At the ML-r2SCAN level, NbSi2 on c-BN(001) shows a specific interfacial energy of 4.3 J m⁻². According to ML-r2SCAN and r2SCAN+rVV10, AlCdGa₂AsSe₆ in R3, #146 has a low-frequency dielectric constant of 11. At the ML-r2SCAN+rVV10 level, amorphous Al₀.₆₉Ca₀.₁₉Si₀.₁₂O₀.₅₈₆N₀.₅₈₆ (remark: a learned potential made the glass) shows a Young modulus of 159 GPa. According to ML-r2SCAN, RbSi₃As₃ in Pbam, #55 has a rigidity modulus of 16 GPa.